A neutral B vacancy in Cr5B2P (I4/mcm) (B-rich) was studied in ML-r2SCAN meta-GGA, where its defect formation energy equals 2.09 eV. tetragonal ZrAl3 (101) on tetragonal CsN3 (101) was studied in ML-r2SCAN+rVV10 with HSE06 band edges (remark: this method failed a lab check), where its electron barrier equals 1.89 eV.